Predictions of a model fitted to DFT for possibly hypothetical materials (not simulated directly)

We ran ML-r2SCAN+rVV10 on cubic ZnS(110) on ThOTe(001) (remark: this method failed a lab check) and found that its work of separation is 0.21 J/m².
When a-Sn₀.₈₇Ga₀.₁₃O₁.₉₃₅ is calculated with ML-r2SCAN+rVV10 (remark: a learned potential made the glass), the density is 6.46 g/cm³.
We ran an ML model of the study of a defect (r2SCAN+rVV10, against HSE06's band edges) on a H interstitial (Hᵢ) in cubic CdMg₃Te₄ in P4̄3m (remark: further charges may be stable) and found that its defect's formation energy in mid-gap, under the growth that favours it is 2.01 eV.
When monoclinic Li₂MgSe₃ (1 1 1) in C2/m is calculated with ML-r2SCAN+rVV10, the surface energy is 0.43 J/m².
When the (110) surface of NaFe4P4 in P42/n is calculated with ML-r2SCAN, the surface energy is 0.83 J/m².
We ran ML-r2SCAN with HSE06 band edges on Sb on Sn's site in SrCaSn in Pnma (remark: further charges may be stable) and found that its transition level above valence band (0/-1) is 0.90 eV.
We ran ML-r2SCAN+rVV10 on the single-layer WSi₂N₄/W(110) interface and found that its unrelaxed work of separation is 0.42 J/m².
We ran an ML model of the study of a defect (r2SCAN, against HSE06's band edges) on a Si interstitial (Siᵢ) in monoclinic titanium dioxide (TiO₂) in Pc (remark: further charges may be stable) and found that its defect's formation energy in mid-gap, under the growth that favours it is -2.24 eV.
When the InAlAs (In fraction 0.5)/In₀.₃₁₂₅Al₀.₁₈₇₅Ga₀.₅As heterojunction, pseudomorphic on InP(001) is calculated with ML-HSE06+SOC (remark: this method failed a lab check), the electron barrier from the first layer into the second is -0.26 eV.
When monoclinic GaIn₃As₂Se₂ in Pc is calculated with ML-r2SCAN+rVV10, the formation energy is -0.48 eV per atom.
We ran ML-r2SCAN on a learned potential's paths on O migration by the vacancy mechanism in BaRuO3 in I4/mcm (path: the easiest) and found that its migration barrier is 1.86 eV.
We ran ML-r2SCAN+rVV10 on the (10-2) surface of Y2PtSn in P21/m and found that its work function is 3.73 eV.
We ran ML-r2SCAN+rVV10 on Pt2RhSe6 in C2/m and found that its estimated band gap is 0.00 eV.
We ran ML-r2SCAN on orthorhombic WLaB₄ (0 0 1) in Pbam and found that its surface energy is 2.21 J/m².
We ran ML-r2SCAN on monoclinic Ti₉ZnS₁₆ in Pc and found that its estimated band gap is 0.00 eV.
We ran ML-r2SCAN on monoclinic MoSc₂O₆ in P2/c and found that its static dielectric constant is 35.5.
We ran ML-r2SCAN on monoclinic Ir₂NbTe₆ in C2/m (remark: without LO-TO splitting) and found that its highest zone-center phonon frequency is 216 cm⁻¹.
When BaCa2Te3 in Immm is calculated with ML-r2SCAN+rVV10 (remark: without LO-TO splitting), the highest zone-center phonon frequency is 177 cm⁻¹.
We ran ML-r2SCAN on hexagonal GaPa₆Si in P6̄m2 and found that its bulk modulus is 105 GPa.
When a-Ge₀.₃₇As₀.₃₁Se₀.₃₂ is calculated with ML-r2SCAN+rVV10 (remark: a learned potential made the glass), the formation energy is -0.02 eV/atom.
When cubic Be₃CdTe₄ in P4̄3m is calculated with ML-r2SCAN, the mean linear thermal expansion at 300 K is 8.7 ppm/K.
We ran ML-r2SCAN on Rh and Ti on each other's sites in Rh2TiIn in Fm-3m (charge: 0) and found that its energy to exchange two nearby atoms is 1.37 eV.
When a S interstitial (Sᵢ) in tetragonal Ag₆SiO₈Se in I4₁/amd is calculated with an ML model of the study of a defect (r2SCAN, against HSE06's band edges) (remark: further charges may be stable), the defect's formation energy in mid-gap, under the growth that favours it is 5.30 eV.
We ran ML-HSE06+SOC on the InGaAs (In fraction 0.375)/AlAsSb (Sb fraction 0.25) heterojunction, pseudomorphic on GaAs₀.₄₃₇₅Sb₀.₅₆₂₅(110) (remark: this method failed a lab check) and found that its hole barrier from the first layer into the second is 0.20 eV.